TaAs3O7 (10-1) (P-1, no. 2) by ML-r2SCAN+rVV10 → ionization potential 6.18 eV
Al3Sc(111) in contact with ZrO2(001) (baddeleyite type) by ML-r2SCAN+rVV10 with HSE06 band edges → Φ_Bn 0.93 eV
Na4Mg6Sc3V2O15 (P21/c) by ML-r2SCAN+U → CBM effective mass 4.6 m₀
NaHgSbS4 (I-42m, no. 121) by ML-r2SCAN+rVV10 → modulus of rigidity (G) 8.7 GPa
Cs4Mg5MnRhO11 (P-1), (1-10) surface, from the bulk band edges by ML-r2SCAN+U → ionization potential 2.82 eV
Ir (Fm-3m), dilute Cr solute by ML-r²SCAN → heat of solution with respect to the pure elemental solute -0.88 eV
Zn0.375Cd0.625Se/In0.5625Ga0.4375As heterostructure (substrate: In0.375Al0.625As(001)) by ML-HSE06 + SOC (remark: this method failed a lab check) → valence band offset (Zn0.375Cd0.625Se relative to In0.5625Ga0.4375As) -0.82 eV
MgNiHgF6 (0001) (P-31c, no. 163), from the bulk band edges by ML-HSE → ionization potential 8.91 eV
La2Nb6RhSe5 (R-3m), (10-110) surface by ML-r²SCAN → electron work function 3.45 eV
SrNbO2N (P4mm, no. 99) by ML-r2SCAN+U → bulk modulus K 127 GPa
Zr2MnAl (I4mm) by ML-r2SCAN, quasi-harmonic to first order → r²SCAN orientation-averaged coefficient of linear thermal expansion at 300 K 9.9 10⁻⁶/K
Bi(0001)–1L-ZrS3 interface by ML-r2SCAN+rVV10 → ideal work of separation (unrelaxed) 0.31 J/m²